To the reader: each result here is what a machine-learned model estimates the named functional would give, not a calculation or measurement. Some random noise has been added.

ML-estimated HSE06 puts the binding energy (drop in energy from two distant neutral defects to one neutral pair) for the nearest-neighbour configuration of one Co atom in place of a host Al atom and O substituting for N in AlN at 1.2 eV.
For one Ru atom in an interstitial position at the interface of SiGe(001) with an overlayer of amorphous HfO1.22N0.52 (remark: an idealized interface; a learned potential made the glass), the solute segregation energy (energy with the dopant at its preferred interface site less that with it in the semiconductor) at the ML-estimated r2SCAN level of theory is -0.8 eV.
For the interface segregation energy (lowest-energy interface site minus semiconductor bulk site) for In on a host lattice site where VN (rock salt) meets Si(001) (remark: an idealized interface), the ML-estimated r2SCAN value is -0.8 eV.
At the ML-estimated HSE06 level, the pair binding energy (neutral charge states, negative if unbound) for an extra Na atom between lattice sites and interstitial Au side by side in CdTe is 1.1 eV.
The ML-estimated HSE06 result for the association energy (energy released on pairing, with all species neutral) of a complex of Cd on the Al sublattice and one Ga atom in place of a host Al atom at nearest-neighbour separation in AlAs (F-43m) is 0.68 eV.
For substitutional B on the Ge site as a nearest neighbour of interstitial Co in SiGe, ordered as zinc blende (the real alloy is random), the defect-pair binding energy (all species neutral, positive for attraction) expected from ML-estimated HSE06 is about 1.0 eV.
